# Values estimated by a neural network for possibly hypothetical materials

* Os (0001)/Li2CO3 (001): ML-r2SCAN+rVV10 with HSE06 band edges ΦBn 4.6 eV
* Pb (111)/SrMoO4 (112): ML-r2SCAN+rVV10 with HSE06 band edges ΦBn 1.0 eV
* K (110)/LiGaO2 (100): ML-r2SCAN+rVV10 with HSE06 band edges ΦBn 0.8 eV
* Al3Sc (111)/CaWO4 (001): ML-r2SCAN+rVV10 with HSE06 band edges ΦBn 0.9 eV
* Pb (111)/MgCO3 (10−14): ML-r2SCAN+rVV10 with HSE06 band edges ΦBn 2.4 eV
* Au (001)/Ta3N5 (011): ML-r2SCAN+rVV10 with HSE06 band edges ΦBn 0.3 eV
* Rh (001)/Y2SiO5 (001): ML-r2SCAN+rVV10 with HSE06 band edges ΦBn 3.7 eV
* Nb(110) on YPO4(100) (zircon structure): ML-r2SCAN+rVV10 with HSE06 band edges ΦBn 3.1 eV
* V(110) on SiO2(001) (α-cristobalite structure): ML-r2SCAN+rVV10 with HSE06 band edges ΦBn 2.9 eV
* Os (0001)/NaF (001): ML-r2SCAN+rVV10 with HSE06 band edges ΦBn 4.8 eV
* Pt (111)/HfGeO4 (001): ML-r2SCAN+rVV10 with HSE06 band edges ΦBn 2.5 eV
* Sb (0001)/rutile-structured TiO2 (100): ML-r2SCAN+rVV10 with HSE06 band edges ΦBn 0.3 eV
* Sn (100)/quartz-structured GeO2 (0001): ML-r2SCAN+rVV10 with HSE06 band edges ΦBn 0.3 eV
* Ag (111)/MgWO4 (010): ML-r2SCAN+rVV10 with HSE06 band edges ΦBn 1.0 eV
* Nb (110)/Zr-terminated SrZrO3 (010): ML-r2SCAN+rVV10 with HSE06 band edges ΦBn 1.3 eV
* Ir (111)/WO3 (001): ML-r2SCAN+rVV10 with HSE06 band edges ΦBn 0.3 eV
* Ir (001)/CaO (001): ML-r2SCAN+rVV10 with HSE06 band edges ΦBn 2.9 eV
* Ni(111) on YTaO4(010) (M′-fergusonite structure): ML-r2SCAN+rVV10 with HSE06 band edges ΦBn 1.2 eV
* Al3Sc (111)/Ti-terminated CaTiO3 (010): ML-r2SCAN+rVV10 with HSE06 band edges ΦBn 0.2 eV
* In (101)/MgF2 (101): ML-r2SCAN+rVV10 with HSE06 band edges ΦBn 2.7 eV
* Pt (001)/ZnWO4 (010): ML-r2SCAN+rVV10 with HSE06 band edges ΦBn 1.2 eV
* Co (0001)/AlPO4 (10−12): ML-r2SCAN+rVV10 with HSE06 band edges ΦBn 2.9 eV
* Cu (111)/MgF2 (101): ML-r2SCAN+rVV10 with HSE06 band edges ΦBn 3.4 eV
* Pd (001)/AlN (10−10): ML-r2SCAN+rVV10 with HSE06 band edges ΦBn 3.6 eV